# Machine-learning estimates for known or invented materials (not calculations)

## La6Ga2C in P21/c
ML-r2SCAN meta-GGA results
estimated band gap: 0.0 eV

## Zr10Mn3Fe3Co4 in P4mm
ML-r2SCAN meta-GGA results
estimated band gap: 0.0 eV

## Pb3CuSi2Te6 in P-1
ML-r²SCAN+rVV10 results
estimated band gap: 0.6 eV

## Mn2Co2NiSb2 in Pmn21
ML-r2SCAN meta-GGA results
estimated band gap: 0.0 eV

## LiMgCuGa in F-43m
ML-r2SCAN meta-GGA results
estimated band gap: 0.0 eV

## Be4Zn3B12 in Pm-3n
ML-r2SCAN meta-GGA results
estimated band gap: 0.0 eV

## Ba4S3 in Pm-3m
ML-r2SCAN meta-GGA results
estimated band gap: 0.0 eV

## Zr-umbite (K2ZrSi3O9·H2O)
ML-r2SCAN meta-GGA results
estimated band gap: 5.7 eV

## SmAsMn2 in Cmcm
ML-r2SCAN meta-GGA results
remark: 4f levels left out
estimated band gap: 0.0 eV

## Y4Sc8In3Sb6 in Ibam
ML-r²SCAN+rVV10 results
estimated band gap: 0.0 eV

## BaRuO2 in P4/mmm
ML-r2SCAN meta-GGA results
estimated band gap: 0.0 eV

## ScPt9In4 in P63/mmc
ML-r2SCAN meta-GGA results
estimated band gap: 0.0 eV

## MgGa8V7O24 in P-3m1
ML-r²SCAN+U results
estimated band gap: 0.5 eV

## CaV2O4 in P-1
ML-r²SCAN+U results
estimated band gap: 1.1 eV

## La2Nb2Pt3 in Pnma
ML-r2SCAN meta-GGA results
estimated band gap: 0.0 eV

## Ti2IrGa2 in I4/mmm
ML-r²SCAN+rVV10 results
estimated band gap: 0.0 eV